Estimates from a network trained on simulations for real and hypothetical materials (not simulated directly):

ML-r2SCAN+rVV10 run on amorphous Ge11Se47Te42 (remark: a learned potential made the glass) finished: elastic modulus (E) = 16.4 GPa